Machine-learning estimates, not calculations

alpha-Al2O3 (R-3c), nearest-neighbour pair of P substituting for Al and Ba on the Al sublattice / ML-HSE06 / energy released by the reaction Ba_Al(+1) + P_Al(+2) → Ba_Al–P_Al(+3) 0.2 eV